{"compound": "WBi₇Si₈O₂₈", "space_group": "P1, #1", "method": "ML-r²SCAN", "formation energy from the elements [eV/atom]": -2.2}
{"compound": "Cr₂GeO₅", "space_group": "C2/c, #15", "method": "ML-r2SCAN+U", "shear modulus μ [GPa]": 118}
{"compound": "amorphous Co77B16Sn7", "method": "ML-r²SCAN", "remark": "a learned potential made the glass", "density [g cm⁻³]": 8.5}
{"compound": "matlockite-structured BiOCl(001) covered by Au(111)", "method": "ML-r2SCAN+rVV10 with HSE06 band edges", "electron Schottky barrier [eV]": 0.4}
{"compound": "CrCu on amorphous HfO2 with 4.5 O/nm² between them", "method": "ML-r²SCAN", "remark": "a learned potential made the glass", "ideal work of separation with unrelaxed surfaces [J/m2]": 2.7}
{"compound": "Au₁₂Zr₂₈Si₂N₂₁", "space_group": "P-1, #2", "system": "(001) surface plane", "method": "an ML model of the study of adsorption in HSE06+D4 (starting from r2SCAN's structures)", "E_ads(H) from HSE06+D4 [eV]": -0.5}
{"compound": "WGa₈YN₁₁", "space_group": "Cm, #8", "method": "ML-r²SCAN", "isotope-pure κph at T = 300 K, averaged over directions (BTE, r2SCAN) [W/m·K]": 36}
{"compound": "rhombohedral BaTiO₃(11-20) on a BP(100) substrate", "method": "ML-r2SCAN+rVV10 with HSE06 band edges", "valence band offset of BaTiO₃ with respect to BP [eV]": -3.0}
{"compound": "U₂GeSi₅", "space_group": "I4/mmm, #139", "method": "ML-r²SCAN", "predicted VBM–CBM gap [eV]": 0.0}
{"compound": "ilmenite-structured MgTiO₃(10−14) covered by CoAl(110)", "method": "ML-r2SCAN+rVV10", "remark": "this method failed a lab check", "interface separation energy [J/m2]": 1.2}
{"compound": "melt-quenched amorphous Ga₁₈Hf₁₃Se₆₉", "method": "ML-r2SCAN+rVV10", "remark": "a learned potential made the glass", "tensile modulus [GPa]": 29}
{"compound": "Zr5Pt2Bi", "space_group": "I4/mcm", "method": "ML-r²SCAN", "Drude plasma energy ħΩ_p [eV]": 2.2}
{"compound": "t-HfO₂(100) on top of GaAs(111)B", "method": "ML-r2SCAN+rVV10", "remark": "this method failed a lab check", "work of separation per unit area [J/m2]": 1.2}
{"compound": "KNa7LiAl2As5", "space_group": "P1", "system": "(10-1) surface", "method": "ML-RPBE", "DFT-RPBE adsorption energy E_ads of N [eV]": 1.2}
{"compound": "Pd15AgBi4", "space_group": "P4/mmm", "method": "ML-PBEsol + spin-orbit coupling", "electrical resistivity at 300 K [micro-ohm cm]": 51}
{"compound": "TlIn₁₁Hf₂B₁₄O₄₂", "space_group": "R-3, #148", "system": "(0001) surface plane", "method": "ML-r²SCAN", "E_surf [J/m2]": 0.8}
{"compound": "Rh₂Pt₂Ga₂In₃Hf₂", "space_group": "P4/nmm, #129", "method": "ML-PBEsol + spin-orbit coupling", "electrical resistivity at 300 K [micro-ohm cm]": 38}
{"compound": "Ga₅Ru₆Ta", "space_group": "Cmmm, #65", "method": "ML-r²SCAN", "K0 [GPa]": 238}
{"compound": "SnSb₂AsP₃S₂", "space_group": "Pbam, #55", "method": "ML-HSE06", "predicted VBM–CBM gap [eV]": 1.2}
{"compound": "Mn₃NiTe₄Se₄", "space_group": "P3m1, #156", "method": "ML-r2SCAN+rVV10", "shear modulus μ [GPa]": 17}
{"compound": "Au₂Ca₂Sb", "space_group": "Immm, #71", "method": "ML-r²SCAN", "Drude plasma energy ħΩ_p [eV]": 4.5}
{"compound": "diselenium pentoxide", "space_group": "C2/c, #15", "method": "ML-r2SCAN+rVV10", "formation energy from the elements [eV/atom]": -0.5}
{"compound": "FrSnO₅As", "space_group": "Pna2₁, #33", "system": "neutral missing O atom (VO), under oxygen-rich conditions", "method": "ML-HSE06", "formation energy [eV]": 2.4}
{"compound": "CdSeHBr", "space_group": "Pbca, #61", "method": "ML-r2SCAN+rVV10", "CBM effective mass [m_e]": 0.27}
{"compound": "Ir(001) on ZnTiO3(0001) (ilmenite structure)", "method": "ML-r2SCAN+rVV10 with HSE06 band edges", "electron Schottky barrier [eV]": 2.3}
{"compound": "MnCaGe", "space_group": "P4/nmm, #129", "method": "ML-r²SCAN", "hole effective mass mp* [m_e]": 0.4}
{"compound": "Fd-3m LaPt2(110) on Pnma YAlO3(001)", "method": "ML-r2SCAN+rVV10 with HSE06 band edges", "remark": "this method failed a lab check", "electron Schottky barrier [eV]": 3.6}
{"compound": "tin", "space_group": "I4₁/amd, #141", "system": "dilute Ti impurity", "method": "ML-r²SCAN", "solution enthalpy referenced to the pure solute element [eV]": 0.6}
{"compound": "CrV₂LuSr₄O₁₂", "space_group": "C2/m, #12", "method": "ML-r2SCAN+U", "hole effective mass mp* [m_e]": 5}
{"compound": "Ti₃HfN₄", "space_group": "I4/mmm, #139", "method": "ML-r²SCAN", "electrical resistivity at 300 K [micro-ohm cm]": 23}
{"compound": "Li₂O(111) on an YOF(01-12) substrate, fit 2", "method": "ML-r2SCAN+rVV10 with HSE06 band edges", "valence band offset of Li₂O with respect to YOF [eV]": 2.0}
{"compound": "Li(111)/ZnSe(110)", "method": "ML-r2SCAN+rVV10 with HSE06 band edges", "remark": "this method failed a lab check", "electron Schottky barrier [eV]": 0.4}